Values estimated by a neural network for possibly hypothetical materials.

When Mg3Nb6O11(11-20) grown on CaO(100) is calculated with ML-r²SCAN+rVV10 with HSE06 band edges, the CBM of the film relative to the substrate is -1.24 eV. When Mg2Ge(110) grown on RbYS2(10-14) is calculated with ML-r²SCAN+rVV10 with HSE06 band edges, the CBM of the film relative to the substrate is -0.30 eV. When Rb2HgO2(101) grown on Ag2ZnSiS4(010) is calculated with ML-r²SCAN+rVV10 with HSE06 band edges, the CBM of the film relative to the substrate is 2.14 eV. We ran ML-r²SCAN+rVV10 with HSE06 band edges on K2O(111) grown on BaSnO3(110) and found that its CBM of the film relative to the substrate is 2.98 eV.